Approximate values from a learned model for known or invented materials.

crystal, symmetry, theory, ρλ along the most favorable axis [×10⁻¹⁶ Ω m²]
Tb₂Cu₂Zn intermetallic, #127, ML-DFT-r2SCAN, 10.4
SrRhCuAl₂ intermetallic, #129, ML-DFT-r2SCAN, 12.9
BaYIn₂Au intermetallic, #119, ML-DFT-r2SCAN, 20.0
Au₂MnOs intermetallic, #44, ML-DFT-r2SCAN, 12.0
Zr₂SiRhO₈, #187, ML-DFT-r2SCAN, 70
La₆NiBi₂ intermetallic, #189, ML-r2SCAN+rVV10, 31.1
SrAg₃Bi₂ intermetallic, #12, ML-DFT-r2SCAN, 25.7
Y₂In₂Ag intermetallic, #127, ML-DFT-r2SCAN, 15.5
GaCoNiSnO, #65, ML-DFT-r2SCAN, 16.7
BaAg₂AsSb₄, #23, ML-r2SCAN+rVV10, 22.6
YScRh4Ga2, P-6m2, ML-DFT-r2SCAN, 13.9
La2Mg4CuIr, Amm2, ML-DFT-r2SCAN, 15.1